La₇Cu₈PdPt [P1̄, no. 2] was studied in ML-r²SCAN, where its interband ε2 (0.5 eV) equals 89.
Fe₂IrSn₈ [Immm, no. 71] was studied in ML-r²SCAN, where its states at Fermi level with spin-orbit coupling equals 0.388 per eV per atom.